Rough figures, taken from calculations and perturbed at random

Task: estimate the approximate HSE06 result for substitutional Al on the Hf sublattice paired with S in place of one O atom in monoclinic HfO2 (P21/c) (remark: the host may rearrange around Al_Hf–S_O(+5); Al_Hf–S_O(+5) may not be converged; the host may rearrange around S_O(+6); S_O(+6) may not be converged; a level of Al_Hf–S_O may be missing).
Answer: complex binding energy for total charge +5 3.65 eV